Rough figures, taken from calculations and perturbed at random.

Applied to P63/mmc carbon(0001)/C2/c SrGa4O7(110) (remark: this method failed a lab check: a barrier's change between two metals on one substrate), approximate r2SCAN+rVV10 with HSE06 band edges gives the barrier height Φ_Bn as about 1.49 eV.
The approximate r2SCAN+rVV10 with HSE06 band edges data give the barrier height Φ_Bn for P6322 nickel nitride (0001)/Fd-3m carbon(111) (remark: this method failed a lab check: a barrier's change between two metals on one substrate) as about 4.45 eV.
With exchange and correlation described by approximate r2SCAN+rVV10 with HSE06 band edges, the barrier height Φ_Bn for Fm-3m cobalt disilicide (111)/C2/c tantalum pentoxide (110) (remark: this method failed a lab check: a barrier's change between two metals on one substrate) is about 1.30 eV.
The barrier height Φ_Bn that approximate r2SCAN with HSE06 band edges assigns to LaZn4 on β-Ga2O3(100) (remark: this method failed its lab check) is about 0.3 eV.
The entry for the dititanium nitride/zinc oxide (000-1) metal-semiconductor junction (remark: this method failed its lab check) records the approximate r2SCAN with HSE06 band edges barrier height Φ_Bn as -0.2 eV.
This section concerns the diruthenium phosphide/germanium(110) metal-semiconductor junction (remark: this method failed its lab check), whose barrier height Φ_Bn in approximate r2SCAN with HSE06 band edges is -0.23 eV.
Approximate r2SCAN+rVV10 with HSE06 band edges puts the barrier height Φ_Bn for Fm-3m HfC(100) on P4/nmm CaHBr(001) (remark: this method failed a lab check: a barrier's change between two metals on one substrate) at 1.9 eV.
Applied to the cobalt disilicide/boron phosphide (110) metal-semiconductor junction (remark: this method failed a lab check: a barrier's change between two contacts on one III–V crystal; this method failed a lab check: a barrier's change between two nitrides or other such compounds on Si or Ge), approximate r2SCAN with HSE06 band edges gives the barrier height Φ_Bn as about 0.71 eV.
Our approximate r2SCAN with HSE06 band edges estimate of the barrier height Φ_Bn for Ti5Si3 on InGaP2(001) (remark: this method failed a lab check: a barrier's change between two contacts on one III–V crystal; this method failed a lab check: a barrier's change between two nitrides or other such compounds on Si or Ge) is about 0.55 eV.
